Neural-network predictions for materials that may not exist

| formula | symmetry | functional | spin polarization ratio at the Fermi energy (absolute value) [%] |
|---|---|---|---|
| VMoP2 | P31m, no. 157 | ML-DFT (r2SCAN) | 0.6 |
| Pa2CuC2 | I4/mmm, no. 139 | ML-DFT (r2SCAN) | 6.7 |
| Ti8Zn2In6Cu3HgPd4 | Cmmm | ML-DFT (r2SCAN) | 0.8 |
| Ta2NiSi2 | C2/m, no. 12 | ML-DFT (r2SCAN) | 1.2 |